Estimates for ideal, clean interfaces

ML-r2SCAN+rVV10 gives Ta<sub>4</sub>N<sub>5</sub>(100) with a TiSi<sub>2</sub>(010) (Cmcm) overlayer a work of separation of 3.36 J/m².
ML-r2SCAN+rVV10 gives P63/mmc LiNbO2(0001) on Pnna BiNbO4(100) a work of separation of 1.14 J/m².
ML-r2SCAN+rVV10 predicts that NbGe<sub>2</sub>(10-10) with a Cr<sub>2</sub>AlC(0001) overlayer has a work of separation of 3.88 J/m².
ML-r2SCAN+rVV10 predicts that C2/m CuAl(001) on Pm-3m ScF3(110) (remark: this method failed a lab check: work of separation) has a work of separation of 0.8 J/m².
ML-r2SCAN+rVV10 predicts that Tl(0001) on LaInO3(010) (orthorhombic perovskite structure) (remark: this method failed a lab check: a work of adhesion's change between two substrates) has a work of separation of 1.7 J/m².
ML-r2SCAN+rVV10 predicts that Na<sub>2</sub>S(111) with a SiGe(110) overlayer has a work of separation of 0.31 J/m².
ML-r2SCAN+rVV10 predicts that BaMg<sub>2</sub>Sb<sub>2</sub>(0001) with a NaH(100) overlayer has a work of separation of 0.55 J/m².
ML-r2SCAN+rVV10 predicts that P213 PdGa(110) on Pm-3m KZnF3(110) (remark: this method failed a lab check: work of separation) has a work of separation of 0.84 J/m².
ML-r2SCAN+rVV10 gives FeCo(110) with a MnPd(110) overlayer a work of separation of 3.84 J/m².
ML-r2SCAN+rVV10 predicts that Ru(0001) on NaF(110) (rock salt structure) (remark: this method failed a lab check: a work of adhesion's change between two substrates) has a work of separation of 0.64 J/m².
ML-r2SCAN+rVV10 gives SrMg<sub>2</sub>N<sub>2</sub>(10-11) with a Zr<sub>2</sub>InN(0001) overlayer (remark: this method failed a lab check: work of separation) a work of separation of 1.12 J/m².
ML-r2SCAN+rVV10 gives Cmcm Hf3AlN(021) on Pmmn Cu3Al(100) a work of separation of 3.52 J/m².
ML-r2SCAN+rVV10 gives the Bi(0001)–orthorhombic perovskite-type SrSnO<sub>3</sub>(001) interface (remark: this method failed a lab check: a work of adhesion's change between two substrates) a work of separation of 0.58 J/m².
ML-r2SCAN+rVV10 predicts that SrHfO<sub>3</sub>(010) with a ThN(100) overlayer (remark: this method failed a lab check: work of separation) has a work of separation of 1.62 J/m².
ML-r2SCAN+rVV10 predicts that AlTi<sub>4</sub>N<sub>3</sub>(0001) with a ThSe(100) overlayer has a work of separation of 2.43 J/m².
ML-r2SCAN+rVV10 predicts that BaS(100) with a Ni<sub>3</sub>P(110) overlayer (remark: this method failed a lab check: work of separation) has a work of separation of 0.94 J/m².